{"formula": "CuCrO3", "sg": "C2/m", "xc": "ML-DFT-r2SCAN", "hole effective mass mp* [m_0]": 2.32}